orthorhombic K2Cu(CO3)2 [Fdd2] by ML-r²SCAN => me* 12.5 mₑ
monoclinic AuInS2 [P2/c] by ML-r²SCAN => me* 0.31 mₑ
C3H3I2Cu2N3 [P63mc] by ML-r²SCAN+rVV10 => me* 4.1 mₑ
monoclinic Cu3InP7 [P2_1/m] by ML-r²SCAN => me* 0.46 mₑ